Machine-learning estimates, not calculations

CoAl(100)/YCuO$_{2}$(10$\bar{1}$0) stack
functional: ML-estimated r²SCAN+rVV10
remark: this method failed a lab check: work of separation
ideal work of separation (W$_{sep}$): 2.3 J/m^2

Co$_{2}$FeAl(110)/MgTe$_{2}$(110) stack
functional: ML-estimated r²SCAN+rVV10
remark: this method failed a lab check: work of separation
ideal work of separation (W$_{sep}$): 2 J/m^2

Cmc21 WP2(010) on Pnma Nb2C(100)
functional: ML-estimated r²SCAN+rVV10
ideal work of separation (W$_{sep}$): 4.5 J/m^2

V(110) on BaWO4(001) (scheelite structure)
functional: ML-estimated r²SCAN+rVV10
remark: this method failed a lab check: a work of adhesion's change between two substrates
separation work: 1.7 J/m^2

P-3m1 HfTe2(0001) on P63/m Nb3Se4(10-10)
functional: ML-estimated r²SCAN+rVV10
ideal work of separation (W$_{sep}$): 0.8 J/m^2

ZrGe(110)/Ta$_{3}$B$_{2}$(110) stack
functional: ML-estimated r²SCAN+rVV10
ideal work of separation (W$_{sep}$): 3.6 J/m^2

Rb$_{2}$O(110)/CdTe(110) stack
functional: ML-estimated r²SCAN+rVV10
ideal work of separation (W$_{sep}$): 0.9 J/m^2

TiN(100)/Zn$_{2}$SnO$_{4}$(010) [spinel (110)] stack
functional: ML-estimated r²SCAN+rVV10
remark: this method failed a lab check: work of separation
ideal work of separation (W$_{sep}$): 2.6 J/m^2

SrIn₂P₂(0001) deposited on Cs₂PtCl₆(111)
functional: ML-estimated r²SCAN+rVV10
ideal work of separation (W$_{sep}$): 0.7 J/m^2

Ni$_{2}$Si(100)/PdCoO$_{2}$(0001) stack
functional: ML-estimated r²SCAN+rVV10
ideal work of separation (W$_{sep}$): 4.8 J/m^2

ZrW$_{2}$(110)/Ir$_{3}$Si(110) stack
functional: ML-estimated r²SCAN+rVV10
ideal work of separation (W$_{sep}$): 6.6 J/m^2

CrB$_{4}$(001)/InGaN$_{2}$(110) [wurtzite (10-10)] stack
functional: ML-estimated r²SCAN+rVV10
remark: this method failed a lab check: work of separation
ideal work of separation (W$_{sep}$): 2.8 J/m^2

Zr-terminated SrZrO$_{3}$(010) covered by Zr(0001)
functional: ML-estimated r²SCAN+rVV10
remark: this method failed a lab check: a work of adhesion's change between two substrates
separation work: 2.1 J/m^2

Ta(110)/Na(100) stack
functional: ML-estimated r²SCAN+rVV10
ideal work of separation (W$_{sep}$): 1.2 J/m^2

CuSe$_{2}$(010)/AlN(10$\bar{1}$0) stack
functional: ML-estimated r²SCAN+rVV10
remark: this method failed a lab check: work of separation
ideal work of separation (W$_{sep}$): 1.2 J/m^2

hexagonal NbN(10$\bar{1}$0)/BaSe(100) stack
functional: ML-estimated r²SCAN+rVV10
remark: this method failed a lab check: work of separation
ideal work of separation (W$_{sep}$): 0.7 J/m^2

I4/mcm V5Si3(110) on Im-3m W(100)
functional: ML-estimated r²SCAN+rVV10
ideal work of separation (W$_{sep}$): 6.5 J/m^2

Sn(100)/PtCoO$_{2}$(0001) stack
functional: ML-estimated r²SCAN+rVV10
ideal work of separation (W$_{sep}$): 4.2 J/m^2

DyH$_{2}$(110)/WC(10$\bar{1}$1) stack
functional: ML-estimated r²SCAN+rVV10
ideal work of separation (W$_{sep}$): 2.8 J/m^2

Ca$_{4}$Bi$_{2}$O(001)/ZnO(10$\bar{1}$0) stack
functional: ML-estimated r²SCAN+rVV10
ideal work of separation (W$_{sep}$): 1.1 J/m^2

Rh(111) on PtSi(111) (MnP structure)
functional: ML-estimated r²SCAN+rVV10
remark: this method has passed no lab check, and failed one on pairs that react
separation work: 3.8 J/m^2

ScGe(010)/Ba$_{2}$PbO$_{4}$(112) stack
functional: ML-estimated r²SCAN+rVV10
remark: this method failed a lab check: work of separation
ideal work of separation (W$_{sep}$): 2.8 J/m^2

P63/mmc Ti2GaC(10-10) on I-4 BAsO4(100)
functional: ML-estimated r²SCAN+rVV10
remark: this method failed a lab check: work of separation
ideal work of separation (W$_{sep}$): 1.6 J/m^2

TiSb$_{2}$(101)/Yb(100) stack
functional: ML-estimated r²SCAN+rVV10
ideal work of separation (W$_{sep}$): 1.8 J/m^2

TaN(11$\bar{2}$0) [P$\bar{6}$m2]/Si$_{2}$N$_{2}$O(100) stack
functional: ML-estimated r²SCAN+rVV10
remark: this method failed a lab check: work of separation
ideal work of separation (W$_{sep}$): 3.6 J/m^2

ZrGe$_{2}$(021)/KF(100) stack
functional: ML-estimated r²SCAN+rVV10
remark: this method failed a lab check: work of separation
ideal work of separation (W$_{sep}$): 0.3 J/m^2

P63/mmc Co(0001) on P63mc InN(0001)B
functional: ML-estimated r²SCAN+rVV10
remark: this method failed a lab check: work of separation
ideal work of separation (W$_{sep}$): 3.2 J/m^2

Ho(10$\bar{1}$0)/NaLuS$_{2}$(10$\bar{1}$4) stack
functional: ML-estimated r²SCAN+rVV10
remark: this method failed a lab check: work of separation
ideal work of separation (W$_{sep}$): 1.1 J/m^2

HfSiS(001)/Bi$_{4}$Ge$_{3}$O$_{12}$(100) stack
functional: ML-estimated r²SCAN+rVV10
remark: this method failed a lab check: work of separation
ideal work of separation (W$_{sep}$): 0.6 J/m^2

Ti$_{2}$InN(10$\bar{1}$0)/TiSe$_{2}$(0001) stack
functional: ML-estimated r²SCAN+rVV10
ideal work of separation (W$_{sep}$): 1.1 J/m^2

PbSe(100)/ZnSe$_{2}$(110) stack
functional: ML-estimated r²SCAN+rVV10
ideal work of separation (W$_{sep}$): 0.4 J/m^2

Mo$_{2}$N(001)/Pt$_{6}$Si$_{5}$(001) stack
functional: ML-estimated r²SCAN+rVV10
ideal work of separation (W$_{sep}$): 3.1 J/m^2